| Crystal | Symmetry | Method | Absorptive part ε2 of the complex permittivity for 633 nm light |
|---|---|---|---|
| La7Gd7Co3Ru3 | Cm | ML-r2SCAN meta-GGA | 22 |
| AlRh₂Sc₃ | No. 123 | ML-r2SCAN meta-GGA | 16 |
| BaCa3Ga4Ge4Bi2 | C2/m | ML-r2SCAN meta-GGA | 20 |
| Fe₁₆PdY₂ | No. 160 | ML-r2SCAN meta-GGA | 21 |
| AlTc₂Ti | No. 225 | ML-r2SCAN meta-GGA | 15 |
| GaNbBe₂ | No. 123 | ML-r2SCAN meta-GGA | 16 |
| Ga₂Ca₂Mg₃ | No. 12 | ML-r2SCAN meta-GGA | 18 |
| Tm3Al4BSb2Mo | P-1 | ML-r2SCAN meta-GGA | 22 |
| Ir₃Co₃ScYCa₄ | No. 25 | ML-r2SCAN meta-GGA | 19 |
| Hf₂Sc₃S₈ | No. 12 | ML-r2SCAN meta-GGA | 0 |
| SeFe₄Pd | No. 216 | ML-r2SCAN meta-GGA | 22 |
| AuAgMg₂ | No. 225 | ML-r2SCAN meta-GGA | 22 |
| Nb2AuAl | I4/mmm | ML-r2SCAN meta-GGA | 21 |
| CuFe₃La₂Ge₄ | No. 115 | ML-r2SCAN meta-GGA | 17 |
| VAg₂Sb₃Au₂ | No. 166 | ML-r²SCAN+rVV10 | 24 |
| Ca5CuAg3Rh2 | R-3m | ML-r2SCAN meta-GGA | 12 |
| SrCa3Ag8 | R3m | ML-r2SCAN meta-GGA | 5 |
| AgTiHf₂N | No. 14 | ML-r2SCAN meta-GGA | 19 |
| P2CoAu | Amm2 | ML-r2SCAN meta-GGA | 18 |
| ScRuAuSi | F-43m | ML-r2SCAN meta-GGA | 15 |
| AlAuNd | No. 62 | ML-r2SCAN meta-GGA | 16 |
| Sn₂CuCa₈ | No. 12 | ML-r2SCAN meta-GGA | 14 |
| Ga₅Ag₇La | No. 44 | ML-r2SCAN meta-GGA | 22 |
| Li₂Co₂Mn | No. 12 | ML-r2SCAN meta-GGA | 15 |